Estimated by a model fitted to DFT

Compound, Theory, Remark, Interface separation energy [J m⁻²]
P41212 SiO2(100) on P3121 AlAsO4(01-12), ML-predicted r²SCAN+rVV10, -, 2.6
Pm-3m SrMg(110) on P41212 SiO2(100), ML-predicted r²SCAN+rVV10, this method failed a lab check: work of separation, 2.8
P6_3/mmc V2GaC (10-10)/P4_2/mnm TiO2 (110), ML-predicted r²SCAN+rVV10, this method failed a lab check: work of separation, 1.5
P-3m1 TiSe2 (0001)/P-3m1 Co2AlSi2 (0001), ML-predicted r²SCAN+rVV10, -, 0.4
P4/mmm K2PtCl4(111) on I-42d ZnSiAs2(110), ML-predicted r²SCAN+rVV10, -, 0.3
P2_1/c Pt5Se4 (001)/F-43m BP (110), ML-predicted r²SCAN+rVV10, this method failed a lab check: work of separation, 1.8
P6_222 NbSi2 (0001)/P6_3/mmc Ru (10-11), ML-predicted r²SCAN+rVV10, -, 5.5
Fm-3m K2O (111)/P-3m1 La2O3 (0001), ML-predicted r²SCAN+rVV10, -, 0.3